Surrogate-model predictions for materials that may not exist.

[ML-r2SCAN] β-Ga2O3(010)/Mo2C interface: specific interfacial energy = 2.27 J m-2